| compound | symmetry | functional | separation of the two highest valence bands in the VBM spin channel [eV] |
|---|---|---|---|
| VTe2BrCl | P-1 | ML-r2SCAN+rVV10 | 0.101 |
| Ni4GdCo3O12 | Cm | ML-r2SCAN+U | 0.080 |
| Cs3OsO5 (cesium osmium oxide) | P-4 | ML-r2SCAN | 0.853 |
| La2CoCrO6 | P21/c | ML-r2SCAN+U+rVV10 | 0.004 |
| Rb2Mg2MnAg2F12 | P-1 | ML-r2SCAN | 0.079 |
| K3PuIn2O7 (potassium plutonium indium oxide) | Cmcm | ML-r2SCAN | 0.020 |
| Cd9Ni3Mo8H8O40 | P-1 | ML-r2SCAN | 0.037 |
| Rb4Ag2Fe2O5 (rubidium silver iron oxide) | C2/m | ML-r2SCAN+U | 0.021 |
| Na2CoGa2O6 (sodium cobalt gallium oxide) | C2/m | ML-r2SCAN+U | 0.060 |
| ZrVF4 (zirconium vanadium fluoride) | Cmmm | ML-r2SCAN+U | 0.186 |
| Cu3CrO6 (copper chromium oxide) | R-3 | ML-r2SCAN+U | 0.004 |
| Cs2EuCl4 | I4/mmm | ML-r2SCAN+rVV10 | 0.005 |
| CaGd4O7 (calcium gadolinium oxide) | C2/m | ML-r2SCAN | 0.045 |
| CaGe2MoO6 | C2/c | ML-r2SCAN+U | 0.020 |
| CsNi2Hg4Br13 (cesium nickel mercury bromide) | P-1 | ML-r2SCAN+U+rVV10 | 0.033 |
| AgTiCrO4 (silver titanium chromium oxide) | Imma | ML-r2SCAN+U | 0.017 |